Within ML-r2SCAN+rVV10, a (100)-oriented NbTc2Si surface [P42/n, #86] is found to have a γ_surf of 2.82 J/m2. The (100) surface of ScZrRhCu [F-43m] was studied in ML-LDA, where its γ_surf equals 1.99 J/m2. Within ML-r2SCAN+rVV10, the (110) surface of Li2MgGeSe4 [I-4] is found to have a γ_surf of 0.61 J/m2. Within ML-r2SCAN, a (10-11)-oriented Sc2Fe3Si surface [R-3m, #166] is found to have a γ_surf of 2.09 J/m2. Within ML-r2SCAN+rVV10, a (102)-oriented HfMgPd3Ru2Rh2 surface [P4/mmm, #123] is found to have a γ_surf of 2.35 J/m2. a (114)-oriented ScGa15Al16As32 surface [I-42m, #121] was studied in ML-r2SCAN, where its γ_surf equals 0.85 J/m2. The (11-20) surface of BaCd(CO3)2 [R-3] was studied in ML-r2SCAN, where its γ_surf equals 0.49 J/m2. The (101) surface of BeSb2 [P41212] was studied in ML-r2SCAN, where its γ_surf equals 0.57 J/m2.